Calculated results with some random noise added

According to approximate HSE06, substitutional Sc on the Hf sublattice next to Ta replacing a Hf atom in polar orthorhombic HfO2 (remark: some electrons of Sc_Hf–Ta_Hf(-4) may be the host's own; some electrons of Sc_Hf–Ta_Hf(-5) may be the host's own; Sc_Hf–Ta_Hf(-5) may not be converged) has a position of the -4/-5 level above the VBM of 5.7 eV.
According to approximate HSE06, interstitial H beside a Ca atom occupying a Zr site in monoclinic ZrO2 (remark: the host may rearrange around Ca_Zr–H_i(+1); the host may rearrange around Ca_Zr(0)) has an energy released by the reaction Ca_Zr(0) + H_i(+1) → Ca_Zr–H_i(+1) of 0.28 eV.